A fitted model's guesses for real and hypothetical materials (not calculations).

We ran ML-r²SCAN with HSE06's shift on amorphous SiMgBON (31.4 at.% Si, 6.6 at.% Mg, 3.3 at.% B, 27.6 at.% O and 31.1 at.% N) (remark: a learned potential made the glass; this method failed a lab check) and found that its estimated band gap energy by the Tauc method is 5.06 eV.

We ran ML-r²SCAN with HSE06's shift on amorphous aluminum silicon zinc oxide (Al0.48Si0.44Zn0.08O1.68) (remark: a learned potential made the glass; this method failed a lab check) and found that its estimated band gap energy by the Tauc method is 5.54 eV.